Neural-network predictions for real and hypothetical materials (not calculations).

Crystal	Space group	Method	Remark	ω_max(Γ) [cm-1]
CaCl2	Fd-3m	ML-PBE0	without LO-TO splitting	256
KCoAsO4·H2O	#7	ML-r²SCAN+U	without LO-TO splitting	3614
NbPd5Ag2	I4/mmm	ML-r2SCAN	without LO-TO splitting	222
TiGe5O12	#156	ML-r2SCAN	without LO-TO splitting	865
C8H7KO2S	P21/c	ML-PBE0	without LO-TO splitting	3380
Fe2GaScY4O12	#148	ML-r2SCAN	without LO-TO splitting	677
Ga2Cd2O5	#160	ML-r2SCAN	without LO-TO splitting	711
BaMg3HfN4	Cm	ML-r²SCANh	without LO-TO splitting	748
BaSe	Pbca	ML-r²SCAN+rVV10	without LO-TO splitting	143
Sc6GeTe2	#62	ML-r2SCAN	without LO-TO splitting	280
SmRbO2	#166	ML-HSE06	without LO-TO splitting	466
SrGd2HfS6	Pnma	ML-r²SCANh	without LO-TO splitting	370
SnCuBa	#47	ML-r2SCAN	without LO-TO splitting	180
K4NiN2	R-3m	ML-r²SCAN+rVV10	without LO-TO splitting	849
Ga2BeO4	#148	ML-r2SCAN	without LO-TO splitting	896
SbNiF5	#15	ML-r²SCAN+U	without LO-TO splitting	569
Be4Al2TeN2O7	Cm	ML-r2SCAN	without LO-TO splitting	985
Nb2O5	#135	ML-r²SCAN+U	without LO-TO splitting	958
NiLi2OF2	#139	ML-r²SCAN+rVV10	without LO-TO splitting	563
OsAlCaO4	#74	ML-r²SCAN+U	without LO-TO splitting	750
BaMgSe2O8	#82	ML-r2SCAN	without LO-TO splitting	875
Pu2UK2Se6	#12	ML-r2SCAN	without LO-TO splitting	190
Tl3NaCaCl6	R-3c	ML-r²SCAN+U+rVV10	without LO-TO splitting	259
SnK4Se4	#62	ML-r²SCAN+rVV10	without LO-TO splitting	245
UCs2GeO6	#84	ML-r2SCAN	without LO-TO splitting	886
Hg3K2Ge2Se8	#41	ML-r²SCAN+rVV10	without LO-TO splitting	303
Bi4NpPuY2O16	#65	ML-HSE06	without LO-TO splitting	716
Y2O5C	#15	ML-r2SCAN	without LO-TO splitting	1572
Ga3RuN4	#8	ML-r²SCANh	without LO-TO splitting	751
TaCu2RbTe4	#40	ML-r²SCAN+rVV10	without LO-TO splitting	235
SnTe2F12	#36	ML-r2SCAN	without LO-TO splitting	678
Hf2SrBaN4	#128	ML-r2SCAN	without LO-TO splitting	787